Surrogate-model predictions

Q: What does surrogate r2SCAN+rVV10 give for ZrH$_2$(101) (I4/mmm) grown on AgAuF$_4$(100) (I4/mcm) (remark: this method failed a lab check: work of separation)?
A: The work of interfacial separation is 4.31 J/m².

Q: What does surrogate r2SCAN+rVV10 give for V(110) (Im$\bar{3}$m) grown on B(10$\bar{1}$1) (R$\bar{3}$m) (remark: this method failed a lab check: work of separation)?
A: The work of interfacial separation is 5.19 J/m².